{"formula": "Pm-3m NbRh3(110) on P21/c HfO2(111)", "xc": "ML-r2SCAN+rVV10 with HSE06 band edges", "remark": "this method failed a lab check", "Ec − EF at the interface [eV]": 1.82}
{"formula": "trigonal Al2Be6O9", "sg": "P-31m", "xc": "ML-DFT-HSE06", "predicted electronic band gap [eV]": 8.63}
{"formula": "orthorhombic Ag2BiCs4Sb(001) surface", "sg": "Amm2", "xc": "ML-r2SCAN+rVV10", "IP [eV]": 2.00}
{"formula": "MgGa3SnP5", "sg": "P1", "case": "Mg vacancy, in the growth that favours it most", "xc": "ML-r2SCAN+rVV10 with HSE06 band edges", "remark": "further charges may be stable", "defect formation enthalpy with the Fermi energy at midgap [eV]": 1.98}
{"formula": "tetragonal CuNSSr2", "sg": "P4/mmm", "xc": "ML-DFT-HSE06", "formation enthalpy [eV/atom]": -1.09}
{"formula": "amorphous B0.6Ga0.4O1.5/3C-SiC interface", "xc": "ML-r2SCAN with hybrid band edges", "remark": "a learned potential made the glass; this method failed a lab check", "conduction band offset (B0.6Ga0.4O1.5 minus 3C-SiC) [eV]": 1.89}
{"formula": "NaSbO3/LaScO3 heterojunction, coherently strained to (001)-oriented BiLuO3", "xc": "an ML model of a dielectric-dependent hybrid + spin-orbit coupling", "remark": "this method failed a lab check", "conduction-band edge of LaScO3 above that of NaSbO3 [eV]": 3.87}
{"formula": "Zr14NbAg3Pt7S46", "sg": "Cc", "xc": "ML-DFT-HSE06", "predicted electronic band gap [eV]": 1.27}
{"formula": "orthorhombic Rb2S4Zn3", "sg": "Ibam", "xc": "ML-r2SCAN+rVV10", "remark": "without LO-TO splitting", "highest Γ-point phonon frequency [1/cm]": 345}
{"formula": "Pd5AlI2 bilayer", "xc": "ML-r2SCAN+rVV10", "remark": "this method failed a lab check", "work of separation [J m⁻²]": 0.385}
{"formula": "cubic HfO7Pr2Si", "sg": "Fd-3m", "xc": "ML-DFT-r2SCAN", "bulk modulus [GPa]": 201}
{"formula": "monoclinic Ga4HfO16Zr3(112) surface", "sg": "P21/c", "case": "from the bulk band edges", "xc": "ML-DFT-HSE06", "IP [eV]": 7.71}
{"formula": "orthorhombic BeSiZr2", "sg": "Amm2", "xc": "ML-DFT-r2SCAN", "bulk resistivity at room temperature [μΩ·cm]": 28.9}
{"formula": "monoclinic Ca2Hf3O8", "sg": "C2/m", "case": "hydrogen in an interstitial position", "xc": "an ML model of the study of a defect (r2SCAN, against HSE06's band edges)", "remark": "further charges may be stable", "defect formation energy at mid-gap under the most favorable growth conditions [eV]": 0.63}
{"formula": "monoclinic Cr6(PO4)4·H2O", "sg": "Cc", "xc": "ML-r2SCAN+U", "hole effective mass [m0]": 30.9}
{"formula": "CaUO4", "sg": "Pbcm", "xc": "ML-DFT-r2SCAN", "formation enthalpy [eV/atom]": -3.46}